{"compound": "ordered In0.5Al0.5P", "space_group": "P3m1", "system": "antisite indium on the aluminum sublattice", "method": "ML-r2SCAN with HSE06 band edges", "remark": "further charges may be stable", "(0/-) charge transition level above the VBM [eV]": 2.3}
{"compound": "InAl2As3", "space_group": "Cc", "system": "scandium replacing aluminum", "method": "ML-DFT-HSE06", "remark": "further charges may be stable", "(0/-) charge transition level above the VBM [eV]": 2.1}
{"compound": "ordered Ga1.75Al0.25O3", "space_group": "P-1", "system": "arsenic replacing oxygen", "method": "ML-r2SCAN with HSE06 band edges", "remark": "further charges may be stable", "(0/-) charge transition level above the VBM [eV]": 3.1}
{"compound": "SrPTe3", "space_group": "P21/c", "system": "N on P's site", "method": "ML-DFT-HSE06", "remark": "further charges may be stable", "(0/-) charge transition level above the VBM [eV]": 1.4}
{"compound": "MgCdSn2As4", "space_group": "I-4", "system": "aluminum replacing tin", "method": "ML-r2SCAN+rVV10 with HSE06 band edges", "remark": "further charges may be stable", "(0/-) charge transition level above the VBM [eV]": 0.0}
{"compound": "ZnTiSiO5", "space_group": "C2/c", "system": "lithium replacing zinc", "method": "ML-r2SCAN with HSE06 band edges", "remark": "further charges may be stable", "(0/-) charge transition level above the VBM [eV]": 1.1}
{"compound": "TiFeRuSi", "space_group": "F-43m", "system": "aluminum replacing silicon", "method": "ML-DFT-HSE06", "remark": "further charges may be stable", "(0/-) charge transition level above the VBM [eV]": 0.0}
{"compound": "Ca2SiO4", "space_group": "Pnma", "system": "gallium replacing silicon", "method": "ML-DFT-HSE06", "remark": "further charges may be stable", "(0/-) charge transition level above the VBM [eV]": 1.3}